README: all listed values are machine-learned estimates of what the stated method would give and should not be cited as calculations or measurements. Some random noise has been added.

Checked the estimated HSE binding energy (positive if they attract) (between neutral defects) for a pair made of an interstitial Ta atom and a substitutional Zn impurity at the Si site in zinc-blende GeSi (F-43m, ordered alloy) and got about 2.0 eV.
Estimated pair binding energy (neutral pair from neutral constituents, > 0 is attractive) for a Re–Zr defect pair (Re_{Si}–Zr_{Ge}) in zinc-blende Si₀.₅Ge₀.₅ (F-43m, ordered alloy phase) (estimated HSE): 2.19 eV.
With exchange and correlation described by estimated HSE, the binding energy E_b (positive = bound) for neutral pair from neutral constituents for the sulfur-boron pair (S_{Si}–Bᵢ) in silicon-I is about 2.8 eV.
If you need the Eb for neutral defects (positive = bound) for a pair made of an interstitial Ru atom and an interstitial Au atom in zinc-blende SiGe (F-43m, no. 216, an ordered alloy), estimated HSE gives 0.9 eV.
Note on Ni on Si's site next to Y on Ge's site in zinc-blende SiGe (F-43m, an ordered alloy): E_bind (neutral defects, > 0 is attractive) with estimated HSE is 2.0 eV.
For one O atom in an interstitial position attached to a vacancy with three Al on neighbouring lattice sites in diamond-cubic germanium, the interstitial trapping energy (energy before capture minus energy after, neutral charge states throughout) at the estimated HSE level of theory is 4.45 eV.
Here the overall cluster binding energy (all species neutral, positive when more stable than the fully separated parts) for a vacancy with one Zn and three Ga on neighbouring lattice sites in diamond-cubic Ge (Fd3̄m) is given by estimated HSE as about 2.7 eV.
Estimated HSE | the complex formed by substitutional Cd and substitutional Cr in Ge | E_bind for neutral pair from neutral constituents (energy released on pairing) | 0.3 eV
For a system consisting of the Mn-Te pair (MnGe–TeGe) in Ge (germanium), the estimated HSE binding energy of the complex for neutral pair from neutral constituents (isolated defects minus complex) is 2.1 eV.
When an interstitial Na atom bound to a cluster of four Bi substituted next to a vacancy in diamond-cubic Ge (Fd-3m, cubic) (remark: all defects neutral) is treated with estimated HSE, the interstitial-to-cluster binding energy is about 0.83 eV.
Estimated HSE predicts the pair binding energy (positive = bound) for neutral pair from neutral constituents for the $\mathrm{Sn_{Si}}$–$\mathrm{Cr_{Ge}}$ complex in zincblende SiGe (F$\bar{4}$3m, compositionally ordered alloy) to be 0.2 eV.
